formula  symmetry  theory  result
ScHfCo2  P4/mmm  ML-r²SCAN  plasma energy 4.7 eV
Rb2Cu3F8  C2/m  ML-HSE06  predicted E_g 4.6 eV